# Learned estimates of DFT results for possibly hypothetical materials (not calculations)

ZrTi₂CdN (P4/mmm) was studied in ML-r2SCAN, where its ε2 at 0.5 eV excluding the intraband (Drude) term equals 31.5.